Surrogate-model predictions

compound  functional  work of separation [J/m²]
Pnma NiGe(011) grown on Pm3̄m NiAl(111)  ML-predicted r2SCAN+rVV10  2.9